ML-DFT-r2SCAN gives ordered W$_{0.25}$Mo$_{0.75}$N (space group P6$_3$mc, No. 186) an estimated band gap of 0.0 eV.
ML-DFT-r2SCAN predicts that intermetallic SrPd$_4$Ga$_6$ (space group P-6m2, No. 187) has a bulk modulus of 107 GPa.